Estimated by a model fitted to DFT

Within surrogate r²SCAN+rVV10, orthorhombic Pb₂OClF(010) on top of pyrite-type RuSe₂(100) is found to have a separation work of 0.7 J m-2.

orthorhombic AuSn₄(010) on top of orthorhombic ZrPtGe(001) was studied in surrogate r²SCAN+rVV10, where its separation work equals 2.1 J m-2.

L10 MnPt(101) on top of tetragonal Sr₂ZnN₂(001) was studied in surrogate r²SCAN+rVV10 (remark: this method failed a lab check: work of separation), where its separation work equals 1.2 J m-2.

Pm-3m YB6(110) on Pn-3m Ag2O(110) was studied in surrogate r²SCAN+rVV10 (remark: this method failed a lab check: work of separation), where its separation work equals 2.4 J m-2.

Within surrogate r²SCAN+rVV10, P63/mmc CuS(0001) on I4/mcm CoSn2(100) is found to have a separation work of 1.4 J m-2.

Within surrogate r²SCAN+rVV10, P4/mmm PdHg(101) on Pm-3m ScAl3(100) is found to have a separation work of 2.9 J m-2.

Within surrogate r²SCAN+rVV10, cubic Ba₃SnO(110) on top of tetragonal TiAl₃(112) is found to have a separation work of 0.9 J m-2.

Within surrogate r²SCAN+rVV10, cubic Nb₃Al₂C(110) on top of L12 Ni₃Si(100) is found to have a separation work of 4.6 J m-2.